Estimates from a network trained on simulations (not calculations):

Ba3InRu2O9 (P63/mmc) / ML-DFT-r2SCAN / electronic part of the relative permittivity (εel): 6.59
BaMgS2 (Pmmn, No. 59) / ML-r2SCAN+rVV10 / rigidity modulus: 27.6 GPa
V3B2/c-BN(110) contact / ML-r2SCAN with HSE06 band edges (remark: this method failed a lab check) / electron barrier height: 3.07 eV
Ba4Zr10AlN17 (Imm2, No. 44) / ML-DFT-r2SCAN / me*: 0.68 mₑ
Ba3SrW4O16 (P1, No. 1) / ML-DFT-r2SCAN / rigidity modulus: 27.9 GPa
In0.25Al0.75Sb/In0.75Ga0.25Sb on InAs0.625Sb0.375(001) / ML-HSE06 with spin–orbit coupling (remark: this method failed a lab check) / band offset VBM(In0.25Al0.75Sb) − VBM(In0.75Ga0.25Sb): -0.45 eV
Ca2YScO5 (Pbam) / ML-DFT-HSE06 / electronic part of the relative permittivity (εel): 3.64
Sc8In7Ga16Ag (P4/mmm, No. 123) / ML-DFT-r2SCAN / ωp: 4.79 eV
NaCdSbS3 (C2/c) / ML-DFT-r2SCAN / εs: 14.4
amorphous Sb35Ga19Se29Te17 / ML-DFT-HSE06 (remark: a learned potential made the glass) / predicted band gap excluding tail states: 1.58 eV
cubic GaSb(110) covered by hexagonal MoC(10-10) / ML-r2SCAN+rVV10 (remark: this method failed a lab check) / interface separation energy: 1.80 J/m²
InAsP (P fraction 0.1875)/In0.3125Ga0.6875As0.25Sb0.75 interface, strained to InP (001) / ML-HSE06 with spin–orbit coupling (remark: this method failed a lab check) / band offset VBM(InAs0.8125P0.1875) − VBM(In0.3125Ga0.6875As0.25Sb0.75): -0.71 eV
HfTi2Ge3CSe (P-43m, No. 215) / ML-DFT-PBEsol / electron-phonon resistivity at 300 K: 29.3 μΩ cm
Zr2GaC MAX phase (10-10) surface / ML-DFT-r2SCAN / surface energy σ: 1.73 J/m²
TlBa2BiMo4O12 (P3m1, No. 156) / ML-DFT-r2SCAN / rigidity modulus: 77 GPa
Cs2Y2ZrSnGeTe9 (C2, No. 5) / ML-r2SCAN+rVV10 / me*: 0.86 mₑ
BeCl2 (beryllium chloride) (P4_12_12, No. 92), (100) face / ML-DFT-r2SCAN / surface energy σ: 0.21 J/m²
YbAuSn (132) surface (Imm2, No. 44) / ML-DFT-r2SCAN / work function: 3.84 eV
Sc4GeC2S (P-6m2) / ML-r2SCAN+rVV10 / ΔEf: -1.18 eV atom⁻¹
SrCaThPo4 (P2/m) / ML-DFT-r2SCAN / electronic part of the relative permittivity (εel): 7.57
Ti3Ru (Immm, No. 71), interchange of one Ti atom and one Ru atom, charge: 0 / ML-DFT-r2SCAN / defect formation energy E_form of a closely spaced antisite pair: 1.03 eV
Ra2HfTiS6 (111) surface (P4mm, No. 99) / an ML model of the study of adsorption in HSE06+D4 (starting from r2SCAN's structures) / HSE06-D4 Ead of H: 0.00 eV
body-centered cubic tantalum metal, single ruthenium impurity atom / ML-DFT-r2SCAN / ΔH_sol (elemental solute reference): -1.34 eV
TiN(001) on Y2SiO5(−111) (X2 oxyorthosilicate structure) / ML-r2SCAN+rVV10 with HSE06 band edges / electron barrier height: 2.01 eV